Bi4La5S (space group Immm) | ML-r2SCAN+rVV10 | bulk modulus B 58 GPa